Estimates, from a fitted model

Columns: ML-estimated lattice constant a [Å]; ML-estimated bulk modulus K [gigapascals]; ML-estimated volume per atom [Å³]
BaCu5.1Ag0.9P2 (P4/mmm) | 4.807 79 16.74
hexagonal LaBa3AsO3 (P63/mmc) | 5.290 54 24.8
Ca3InCl3F6 (P63/m) | 7.82 57 16.30
trigonal ZnLiNdP2 (P-3m1) | 4.175 69 19.40
rhombohedral VNb6Dy2Cl18 (R-3) | 9.95 31.9 23.2
BRu6Si2 (P-62m) | 6.87 270 12.51
hexagonal GdB3C3 (P63/mmc) | 5.108 157 9.73
rhombohedral Ba2BBrN2 (R-3m) | 4.476 41.8 24.9
cubic Sn3NiLi2Te8 (Fd-3m) | 10.48 34.9 28.6
cubic VRbCs2Cl6 (Fm-3m) | 10.88 16.9 31.3
Ruddlesden–Popper Ti2Nd2S2O5 | 3.841 121 15.42
tetragonal Zn4Y (I4/mmm) | 5.352 78 17.84
hexagonal MoMgC2 (P63/mmc) | 3.230 183 10.95
Ca2ZnGeTe4 (I-42m) | 7.89 36.7 28.9
hexagonal Ga2Ag (P6/mmm) | 5.183 80 17.71
cubic Gd3SbBr3 (I4132) | 10.57 40.1 30.1
SmCs5Mg (I4/mmm) | 7.81 3.80 78.4
trigonal ZnCuPrP2 (P-3m1) | 4.056 82 18.88
tetragonal Pt2ScSi2 (I4/mmm) | 4.037 179 15.83
tetragonal TmTe2C2 (P4/mbm) | 6.32 33.9 23.2
rhombohedral IrKAsO4 (R-3) | 8.65 56 15.14
tetragonal AgYAs2 (P4/nmm) | 3.985 85 20.3
cubic Ce3Sn0.92Mn0.08N0.91O0.08 (Pm-3m) | 5.479 77 24.6
Cr2ScO (P63/mmc) | 3.727 138 12.55